ML estimates for possibly hypothetical materials (not simulated directly):

Compound, Symmetry, Functional, Remark, Result
I41/a BaWO4(101) on Pna21 CdP2(100), -, ML-r2SCAN+rVV10 with HSE06 band edges, -, valence band offset ΔE_v (positive if lower in CdP2) -3.2 eV
Al10Ru2Sc, #63, ML-r2SCAN, -, plasma energy ħω_p 2.1 eV
crystalline Hf3TaN4 on amorphous Al2O3, -, ML-r2SCAN, a learned potential made the glass, ideal work of separation with unrelaxed surfaces 1.0 J m-2
SrTa3TcZn5(31-2), #12, ML-r2SCAN, -, surface energy per unit area 1.4 J m-2
AlO6ScTe, #149, ML-r2SCAN, without LO-TO splitting, ω_max(Γ) 760 cm-1
AlFe2O6V, #33, ML-r2SCAN+U, without LO-TO splitting, ω_max(Γ) 783 cm-1
K3PdH5, P4/mbm, ML-r2SCAN, -, static k value 8
P4/nmm SrHCl(001) on P-42m AgIn5Se8(001), -, ML-r2SCAN+rVV10, this method failed a lab check, work of interfacial separation 0.3 J m-2